barium hafnium zirconium nitride (Ba2HfZrN4) (P4/nmm) was studied in ML-G0W0 with spin-orbit coupling, where its predicted energy gap equals 2.15 eV.
Within ML-HSE, chromium lutetium oxide (Cr3LuO6) (Pnma) is found to have a predicted energy gap of 4.27 eV.